A fitted model's guesses for possibly hypothetical materials (not simulated directly).

[ML-r2SCAN+rVV10 with HSE06 band edges] R-3m Bi(01-12) on P-1 HfZrO4(110) [baddeleyite (110)], fit 4 (remark: this method failed a lab check): n-type Schottky barrier = 2.22 eV
[ML-r2SCAN+rVV10 with HSE06 band edges] cubic TiW(110) [bcc (110)]/cubic AlP(110) contact (remark: this method failed a lab check): n-type Schottky barrier = 0.44 eV
[ML-r2SCAN+rVV10 with HSE06 band edges] C2/m Nb2Se(001) on P42/mnm MnO2(110) (remark: this method failed a lab check): n-type Schottky barrier = 0.29 eV
[ML-r2SCAN+rVV10 with HSE06 band edges] hexagonal MgB2(0001)/cubic La2Zr2O7(110) contact (remark: this method failed a lab check): n-type Schottky barrier = 1.90 eV
[ML-r2SCAN+rVV10 with HSE06 band edges] hexagonal Ti3SiC2(0001)/rhombohedral CdCl2(0001) contact (remark: this method failed a lab check): n-type Schottky barrier = 0.53 eV
[ML-r2SCAN+rVV10 with HSE06 band edges] hexagonal Tc(0001)/rhombohedral Sb2TeSe2(0001) contact (remark: this method failed a lab check): n-type Schottky barrier = -0.24 eV
[ML-r2SCAN+rVV10 with HSE06 band edges] P63/mmc Be(10-10) on C2/m SrBi2O4(100) (remark: this method failed a lab check): n-type Schottky barrier = 0.80 eV
[ML-r2SCAN+rVV10 with HSE06 band edges] tetragonal PdHg(101)/orthorhombic BiInO3(110) contact, coincidence cell 2 (remark: this method failed a lab check): n-type Schottky barrier = 1.93 eV
[ML-r2SCAN+rVV10 with HSE06 band edges] TiSi2(010) (Cmcm)/tetragonal TeO2(110) contact (remark: this method failed a lab check): n-type Schottky barrier = 1.70 eV
[ML-r2SCAN+rVV10 with HSE06 band edges] orthorhombic PtGe(011)/tetragonal ZnF2(100) contact (remark: this method failed a lab check): n-type Schottky barrier = 1.15 eV
[ML-r2SCAN+rVV10 with HSE06 band edges] tetragonal TiAl(101)/cubic LiF(100) contact (remark: this method failed a lab check): n-type Schottky barrier = 4.89 eV
[ML-r2SCAN+rVV10 with HSE06 band edges] orthorhombic AuSn4(001)/cubic MgSe(100) contact (remark: this method failed a lab check): n-type Schottky barrier = 1.07 eV
[ML-r2SCAN+rVV10 with HSE06 band edges] cubic SrMg(100)/monoclinic Ta2O5(100) contact (remark: this method failed a lab check): n-type Schottky barrier = 0.25 eV
[ML-r2SCAN+rVV10 with HSE06 band edges] hexagonal WN(0001)/rhombohedral RbLaO2(0001) contact (remark: this method failed a lab check): n-type Schottky barrier = 4.12 eV
[ML-r2SCAN+rVV10 with HSE06 band edges] cubic MgPd(110)/hexagonal ZnO(11-20) contact (remark: this method failed a lab check): n-type Schottky barrier = 0.06 eV
[ML-r2SCAN+rVV10 with HSE06 band edges] hexagonal Ta4AlC3(0001)/cubic Bi4Ge3O12(110) contact (remark: this method failed a lab check): n-type Schottky barrier = 1.81 eV
[ML-r2SCAN+rVV10 with HSE06 band edges] orthorhombic Cu2SnTe3(010)/orthorhombic Si2CN4(100) contact (remark: this method failed a lab check): n-type Schottky barrier = 3.48 eV
[ML-r2SCAN+rVV10 with HSE06 band edges] cubic PtAl(100)/cubic SiC2N4(111) contact (remark: this method failed a lab check): n-type Schottky barrier = 2.81 eV
[ML-r2SCAN+rVV10 with HSE06 band edges] tetragonal InBi(001)/cubic La2Sn2O7(100) contact (remark: this method failed a lab check): n-type Schottky barrier = 1.35 eV
[ML-r2SCAN+rVV10 with HSE06 band edges] Pnma TiSi(210) on F-43m ZnTe(100) (remark: this method failed a lab check): n-type Schottky barrier = 1.46 eV
[ML-r2SCAN+rVV10 with HSE06 band edges] hexagonal Tm(0001)/orthorhombic PdS2(001) contact (remark: this method failed a lab check; 4f levels left out): n-type Schottky barrier = 0.37 eV
[ML-r2SCAN+rVV10 with HSE06 band edges] cubic TmAu(100)/triclinic HfZrO4(110) [baddeleyite (110)] contact (remark: this method failed a lab check; 4f levels left out): n-type Schottky barrier = 0.58 eV
[ML-r2SCAN+rVV10 with HSE06 band edges] cubic YNi2(100)/rhombohedral RbLaO2(10-14) contact (remark: this method failed a lab check): n-type Schottky barrier = 0.80 eV
[ML-r2SCAN+rVV10 with HSE06 band edges] Pnma NiGe(101) on R-3m La2GeI2(0001) (remark: this method failed a lab check): n-type Schottky barrier = -0.01 eV